Estimated by a model fitted to DFT

Task: estimate the surrogate r2SCAN+rVV10 result for L12 CuAu₃(110) on tetragonal CuGaSe₂(103) (remark: this method failed a lab check: work of separation).
Answer: work per unit area to separate the interface into two free surfaces 1.3 J/m²

Task: estimate the surrogate r2SCAN+rVV10 result for MAX-phase Zr₂InN(0001) on tetragonal CuInSe₂(101) (remark: this method failed a lab check: work of separation).
Answer: work per unit area to separate the interface into two free surfaces 3 J/m²

Q: What does surrogate r2SCAN+rVV10 give for orthorhombic Y₃Ge₅(001) on trigonal MgAl₂C₂(0001) (remark: this method failed a lab check: work of separation)?
A: The work per unit area to separate the interface into two free surfaces is 1.4 J/m².

Task: estimate the surrogate r2SCAN+rVV10 result for P63/mmc Co(0001) on P63/mmc PtSb(10-11).
Answer: work per unit area to separate the interface into two free surfaces 2.9 J/m²

Q: What does surrogate r2SCAN+rVV10 give for Pnma ZrGe(001) on P-3m1 TiTe2(0001)?
A: The work per unit area to separate the interface into two free surfaces is 0.8 J/m².

Q: What does surrogate r2SCAN+rVV10 give for MAX-phase Ti₂GaN(10-11) on rhombohedral Ni₃C(10-14)?
A: The work per unit area to separate the interface into two free surfaces is 3.8 J/m².

Q: What does surrogate r2SCAN+rVV10 give for B2 TiRe(110) on cubic CaS(100) (remark: this method failed a lab check: work of separation)?
A: The work per unit area to separate the interface into two free surfaces is 1.4 J/m².

Task: estimate the surrogate r2SCAN+rVV10 result for cubic MgPd(110) on cubic CdF₂(110) (remark: this method failed a lab check: work of separation).
Answer: work per unit area to separate the interface into two free surfaces 1.8 J/m²

Q: What does surrogate r2SCAN+rVV10 give for cubic RuAl(110) on cubic ScSb(100)?
A: The work per unit area to separate the interface into two free surfaces is 2.5 J/m².

Q: What does surrogate r2SCAN+rVV10 give for c-BN(111)B on α-Cr₂O₃(0001)?
A: The work per unit area to separate the interface into two free surfaces is 4.7 J/m².

Task: estimate the surrogate r2SCAN+rVV10 result for pyrochlore Gd₂Sn₂O₇(110) on monoclinic Cu₂GeS₃(010).
Answer: work per unit area to separate the interface into two free surfaces 0.9 J/m²

Q: What does surrogate r2SCAN+rVV10 give for hexagonal Al₅C₃N(0001) on rhombohedral Ca₂AsI(0001)?
A: The work per unit area to separate the interface into two free surfaces is 0.2 J/m².

Task: estimate the surrogate r2SCAN+rVV10 result for orthorhombic Sr₃As₄(110) on cubic InAs(100).
Answer: work per unit area to separate the interface into two free surfaces 1.3 J/m²

Q: What does surrogate r2SCAN+rVV10 give for Ni(111) bonded to MgO(001) (rock salt type) (remark: this method failed a lab check: a work of adhesion's change between two substrates)?
A: The reversible work per unit area to separate the interface into two free surfaces is 1.1 J/m².

Task: estimate the surrogate r2SCAN+rVV10 result for hexagonal PdTe(10-10) on tetragonal BaCu₂O₂(001) (remark: this method failed a lab check: work of separation).
Answer: work per unit area to separate the interface into two free surfaces 0.9 J/m²

Task: estimate the surrogate r2SCAN+rVV10 result for hexagonal PtSn(10-10) on fcc Pt(110).
Answer: work per unit area to separate the interface into two free surfaces 3.6 J/m²